CoPt12In3 (P4/mmm) was studied in ML-DFT (r2SCAN), where its G-modulus equals 70 GPa. Within ML-DFT (r2SCAN), LaMnInSN3 (#1) is found to have a G-modulus of 28.7 GPa.